# Approximate values from a learned model for materials that may not exist

1. Ta2Te5 (P21/m): ML-r2SCAN+rVV10 estimated band gap 0.00 eV
2. CaPdIn3 (Pnma): ML-DFT-r2SCAN electrical resistivity at 300 K 22.1 micro-ohm cm
3. rhombohedral Ag4 Hf1 O10 P2 (R3, #146): ML-DFT-r2SCAN valence-band hole effective mass 6.4 m_0
4. VZr/a-ZrO2 interface, interfacial oxygen 2 nm⁻²: ML-DFT-r2SCAN (remark: a learned potential made the glass) work of separation with slabs frozen at the interface geometry 4.17 J/m²